Surrogate-model predictions for known or invented materials (not first-principles results).

Be10Au5Rh7 (R-3m) by ML-r2SCAN -> colour CIELAB (L*) 79.3
Sn3Ni2La3 (C2/m) by ML-r2SCAN -> colour CIELAB (L*) 75.8
SrCa3V3FeBi8 (P-3m1) by ML-r2SCAN+rVV10 -> colour CIELAB (L*) 72.8
Al3RuSr2Si4 (P-4m2) by ML-r2SCAN -> colour CIELAB (L*) 76.8
Ba6Zn2GaSb3Rh18 (C2/m) by ML-r2SCAN -> colour CIELAB (L*) 79.6
CaPdCuGa (R3m) by ML-r2SCAN -> colour CIELAB (L*) 81.1
Co6Fe15Tl3Ti8 (R32) by ML-r2SCAN -> colour CIELAB (L*) 78.7
Al3CuNi4 (P4/mmm) by ML-r2SCAN -> colour CIELAB (L*) 77.3
Mo3W4V4 (I4/mmm) by ML-r2SCAN -> colour CIELAB (L*) 80.4
VAlTa18S5 (R-3m) by ML-r2SCAN -> colour CIELAB (L*) 78.8
RuSbO4 (I4_1md) by ML-r2SCAN -> colour CIELAB (L*) 52.7
La5W7 (C2/m) by ML-r2SCAN -> colour CIELAB (L*) 78.9
Ti6Ga4Cu5Ag2 (Pbam) by ML-r2SCAN -> colour CIELAB (L*) 78.2
BaSr4In4Si3Pd3 (P4/nmm) by ML-r2SCAN -> colour CIELAB (L*) 77.7
Ru4Ir8Ni3Sr3 (Cmcm) by ML-r2SCAN -> colour CIELAB (L*) 84.4
Pt3GdLa2P4 (P-4m2) by ML-r2SCAN -> colour CIELAB (L*) 71.0